Learned estimates of DFT results for possibly hypothetical materials (not first-principles results).

* SiO₂/HfO₂ (amorphous, oxide dipole layer with B/Ca = 50/50, B + Ca dose: 10.9×10¹⁴ atoms/cm²): ML-r2SCAN meta-GGA (remark: a learned potential made the glass; this method failed a lab check; the HfO2 is largely crystalline) Vt shift -0.60 V
* monoclinic V₃Ca₁₂SbO₁₆ (P2₁/m, monoclinic): ML-r2SCAN+U elastic shear modulus 72 GPa
* Pmmn Ag3Sn(001) on P6/mmm ThNi2(10-11): ML-r2SCAN+rVV10 (remark: this method failed a lab check) interfacial work of separation 2.3 J m-2
* SrTl(110)/Bi₂Te₂S(0001) Schottky contact, fit 2: ML-r2SCAN+rVV10 with HSE06 band edges (remark: this method failed a lab check) electron injection barrier -0.8 eV
* tetragonal MgFe₂SiSn₆Ir₃ (I4̄2m, tetragonal): ML-r2SCAN meta-GGA intraband plasma frequency 1.9 eV
* H-terminated diamond(110)/Ni₃B interface: ML-r2SCAN meta-GGA γ_int 1.5 J m-2
* SrSnO₃–BaTiₓGe₁₋ₓO₃ (x = 0.25) heterointerface, (001) orientation, at the in-plane lattice constant of PbHf₀.₂₅Sn₀.₇₅O₃: an ML model of a dielectric-dependent hybrid with spin–orbit coupling (remark: this method failed a lab check) band offset VBM(SrSnO₃) − VBM(BaTi₀.₂₅Ge₀.₇₅O₃) -0.8 eV
* monoclinic V₄Sc₇PO₂₄ (Pm, monoclinic): ML-r2SCAN meta-GGA estimated electronic band gap 2.4 eV
* BaZrO₃–KNbO₃ heterointerface, (001) orientation, at the in-plane lattice constant of KNbO₃: an ML model of a dielectric-dependent hybrid with spin–orbit coupling (remark: this method failed a lab check) band offset CBM(KNbO₃) − CBM(BaZrO₃) -2.1 eV
* rhombohedral Ti₃CrSi₈Rh₈ (R3m, rhombohedral): ML-r2SCAN meta-GGA elastic shear modulus 81 GPa
* CoSi(100)/Ag₂GeO₃(001) interface: ML-r2SCAN+rVV10 (remark: this method failed a lab check) interfacial work of separation 2.3 J m-2
* Rh3Ni on amorphous ZrO2: ML-r2SCAN meta-GGA (remark: a learned potential made the glass) unrelaxed Wad 1.8 J m-2
* Lu4Sn7 (Fd-3m), (211) surface: ML-r2SCAN+rVV10 surface energy σ 0.9 J m-2
* monoclinic lanthanum ditelluride (LaTe₂) (C2/c, monoclinic), (101̄) slab: an ML model of the study of adsorption in HSE06 (starting from r2SCAN's structures) energy of adsorption of OH from the Heyd–Scuseria–Ernzerhof (HSE06) functional 0.2 eV
* monoclinic RbHBrCl (Cm, monoclinic): ML-HSE06 hybrid DFT estimated electronic band gap 5.9 eV
* rhombohedral Cr₂BaCs₂O₈ (R3̄m, rhombohedral): ML-r2SCAN+rVV10 E_form -2.4 eV atom⁻¹
* cubic aluminum phosphide (AlP) (F4̄3m, cubic), Co(Al) center: ML-r2SCAN with HSE06 band edges (remark: further charges may be stable) transition level ε(0/−1) measured from the VBM 0.9 eV
* Fm-3m ScSe(100) on Imma Zn2SnO4(010) [spinel (110)]: ML-r2SCAN+rVV10 (remark: this method failed a lab check) interfacial work of separation 3.0 J m-2
* glassy Bi-doped TeO₂ (22 cation % Bi): ML-r2SCAN+rVV10 (remark: a learned potential made the glass) Young's modulus 42 GPa
* Co₂Si(101)/BeSe(110) Schottky contact: ML-r2SCAN+rVV10 with HSE06 band edges (remark: this method failed a lab check) electron injection barrier 1.6 eV
* Y4HfIr5 (P4/mmm), (100) surface: ML-r2SCAN meta-GGA work function φ 3.7 eV
* glassy gallium-germanium-antimony-sulfur (22 at.% Ga, 3 at.% Ge, 8 at.% Sb and 67 at.% S): ML-r2SCAN+D3 (remark: a learned potential made the glass) estimated bandgap energy with band tails omitted 1.8 eV
* cubic MoNi₆LaSc(331) (F4̄3m, cubic): ML-r2SCAN meta-GGA surface energy σ 1.7 J m-2
* hexagonal Si₃N(101̄0) (P6₃22, hexagonal): ML-r2SCAN meta-GGA work function φ 4.5 eV